Machine-learning estimates for possibly hypothetical materials

Task: estimate the ML-r2SCAN+rVV10 result for amorphous 95Y2O3–5Al2O3 (mol%) (remark: a learned potential made the glass).
Answer: Young's modulus (Y) 112 GPa

Q: What does ML-r2SCAN give for the (112) ZrSc5Al8AsPd8 surface [#123]?
A: The E_surf is 1.44 J/m^2.

Q: What does an ML model of a dielectric-dependent hybrid + SOC give for the PbSnO3/NaSbO3 interface, coherently strained to (001)-oriented La0.5Bi0.5AlO3 (remark: this method failed a lab check)?
A: The electron barrier from PbSnO3 into NaSbO3 is -0.96 eV.

Q: What does ML-r2SCAN give for the (10-1) V3SiTe2 surface [#12]?
A: The E_surf is 0.25 J/m^2.

Q: What does ML-r2SCAN give for the (112) ordered Ba0.5Sr0.5O2 surface [#123] (from the bulk band edges)?
A: The VBM depth below vacuum is 3.81 eV.

Task: estimate the ML-r2SCAN result for Ge2ZrN2 [#5].
Answer: αV/3 at room temperature 6.8 10⁻⁶/K

Task: estimate the ML-r2SCAN result for the interchange of one P atom and one C atom in Y2CP [#1] (charge: 0).
Answer: total energy change on exchanging the positions of two nearby atoms 2.83 eV

Task: estimate the ML-r2SCAN result for Cr3SnC4O8 [P63/mmc].
Answer: bulk modulus 83 GPa

Q: What does ML-r2SCAN+rVV10 give for a film of orthorhombic ZrTe5(010) on hexagonal WC(10-11), coincidence cell 4 (remark: this method failed a lab check)?
A: The ideal work of separation (W_sep) is 1.55 J/m^2.

Q: What does ML-r2SCAN give for the (111) Sr2ZnTeO6 surface [#225] (from the bulk band edges)?
A: The VBM depth below vacuum is 5.16 eV.

Q: What does ML-r2SCAN+U give for Sm2Mn3V4O12 [R-3m]?
A: The ΔHf is -2.70 eV per atom.

Q: What does ML-r2SCAN give for the interchange of one Rh atom and one Sb atom in Rh3SbTe2 [#194] (charge: 0)?
A: The total energy change on exchanging the positions of two nearby atoms is 2.94 eV.